Estimates, from a fitted model

# ML-estimated bulk modulus [gigapascals]; ML-estimated formation enthalpy [eV/atom]; ML-estimated melting point [kelvins]; ML-estimated highest phonon frequency [THz]; ML-estimated volume per atom [Å³]
Ir$_3$GdN: 250, -0.61, 2108, 12.7, 14.6
Cr$_{1.21}$Te$_{1.8}$S$_{0.2}$: 47, -0.42, 1224, 8.64, 24
Tm$_{0.9}$W$_{0.1}$O$_2$: 160, -3.6, 2332, 23.5, 12.9
C$_8$SeOF$_8$: 10, -0.9, 429, 55.3, 13.1
Pd$_{0.99}$Cu$_{0.01}$: 190, -0.02, 1794, 6.45, 14.9
Cr$_2$GeO$_4$ (Fddd): 130, -2.0, 1728, 21.7, 11.2
CsAlSe3: 14, -1.1, 916, 12.8, 32
ZnSi$_2$: 80, 0.00, 983, 12.3, 18.1
Zr$_2$As: 130, -1.1, 2326, 8.31, 19.6
FeCrSi: 180, -0.34, 1696, 12.8, 11.7
FeSc$_4$LiO$_8$: 160, -3.3, 2031, 21.6, 11.5
TaAg$_8$: 110, 0.13, 1152, 5.00, 17.0
P$_5$Sn$_6$: 56, -0.13, 803, 7.07, 22
Nd$_5$S$_3$: 68, -1.7, 1956, 7.09, 26
CoZrS₃: 61, -1.2, 1450, 10.9, 18.6
Cd₃ScNa₁₂P₇: 34, -0.57, 1078, 9.74, 23
In$_2$Dy$_2$SrO$_7$: 160, -3.0, 2167, 20.2, 13.7
Co$_4$LaSb$_{12}$: 90, -0.28, 1234, 7.49, 23
V$_2$SnSe$_3$: 69, -0.74, 1380, 8.98, 20
Au$_3$Ni$_2$Fe$_{10}$In$_3$Gd$_3$: 110, -0.22, 1387, 8.45, 16.2
AsCrO4: 90, -1.8, 1600, 28.3, 11.3
Zn$_{0.93}$Mg$_{0.07}$Te: 49, -0.63, 1421, 7.40, 28
Bi$_2$Si$_3$: 55, 0.10, 789, 12.0, 25
Ga$_6$P: 59, -0.13, 544, 9.83, 20
Sr$_2$PtP$_2$O$_8$: 73, -2.7, 1473, 34.0, 14.4
Tb$_7$Te$_2$Cu$_2$: 57, -0.72, 1432, 4.87, 27
Be$_2$SeO: 120, -1.8, 1826, 22.5, 11.7
Al$_3$O$_4$ (Fd$\bar{3}$m): 250, -3.4, 2249, 23.1, 8.7
Ni$_2$OSO$_3$ (P2$_1$3): 100, -1.3, 1429, 30.4, 11.0
YS$_6$: 19, -0.8, 716, 15.9, 24
Pr2Ti2O7: 170, -3.6, 1980, 23.2, 12.4
Bi$_9$Zn$_4$Ca$_9$: 41, -0.72, 1214, 6.20, 30